Ca2Mg6In (space group C2/m, monoclinic)
functional: ML-r2SCAN
interband imaginary permittivity ε″ at 2 eV: 14.2

BeNi5Te (space group P4/mmm, tetragonal)
functional: ML-r2SCAN
interband imaginary permittivity ε″ at 2 eV: 20.7

TiFe3Pd2Rh5Au (space group Cm, monoclinic)
functional: ML-r2SCAN
interband imaginary permittivity ε″ at 2 eV: 35.1

Gd2Sc9Co3Si11Ni8 (space group P4mm, tetragonal)
functional: ML-r2SCAN
interband imaginary permittivity ε″ at 2 eV: 18.3